{"formula": "cubic As₂O₅", "sg": "Fm3̄m, cubic", "case": "(211) surface plane", "xc": "ML-r²SCAN", "ionization potential [eV]": 8.11}
{"formula": "rhombohedral Ge₂TeBr₂", "sg": "R3̄m, rhombohedral", "case": "(112̄0) surface plane", "xc": "ML-r²SCAN", "ionization potential [eV]": 5.54}
{"formula": "Ba2HfO4", "sg": "Pbam", "case": "(201) surface", "xc": "ML-r2SCAN+rVV10", "ionization potential [eV]": 3.78}
{"formula": "tetragonal Y₂IrAlH₁₂", "sg": "I4̄2d, tetragonal", "case": "(110) surface plane", "xc": "ML-r²SCAN", "ionization potential [eV]": 6.12}
{"formula": "triclinic AsSe", "sg": "P1, triclinic", "case": "(001) surface plane", "xc": "ML-r²SCAN", "ionization potential [eV]": 5.36}
{"formula": "monoclinic LiSiTaO₅", "sg": "C2/c, monoclinic", "case": "(112̄) surface plane", "xc": "ML-r²SCAN", "ionization potential [eV]": 7.14}
{"formula": "monoclinic Ca₃MgSi₂O₈", "sg": "C2/c, monoclinic", "case": "(010) surface plane", "xc": "ML-r²SCAN", "ionization potential [eV]": 5.41}
{"formula": "orthorhombic AlSi₂As", "sg": "Pmn2₁, orthorhombic", "case": "(010) surface plane", "xc": "ML-r²SCAN", "ionization potential [eV]": 4.93}